At the ML-r2SCAN+rVV10 with HSE06 band edges level, titanium dioxide (100) (P4₂/mnm) on top of germanium monosulfide (100) (Pnma) shows an E_v(film) - E_v(substrate) of -2.80 eV. At the ML-r²SCAN level, Ba₃CuF₆(112̄0) (R3̄, #148) shows an ionization potential (IP) of 2.54 eV.